Machine-learning estimates, not calculations

According to ML-estimated r²SCAN+rVV10, tetragonal AlInAs$_2$(112) [zincblende (110)] with a hexagonal Zr$_5$Ge$_3$(10$\bar{1}$0) overlayer (remark: this method failed a lab check: work of separation) has a work of separation of 2.45 J/m².

At the ML-estimated r²SCAN+rVV10 level, rhombohedral RbTbSe$_2$(10$\bar{1}$1) with a tetragonal MoSi$_2$(101) overlayer (remark: this method failed a lab check: work of separation) shows a work of separation of 0.75 J/m².

At the ML-estimated r²SCAN+rVV10 level, hexagonal Mg$_3$BN$_3$(10$\bar{1}$0) with a tetragonal MnPd(110) overlayer (remark: this method failed a lab check: work of separation) shows a work of separation of 1.74 J/m².

According to ML-estimated r²SCAN+rVV10, Pnnm Pd2B(010) on P4/mmm PdHg(110) has a work of separation of 2.26 J/m².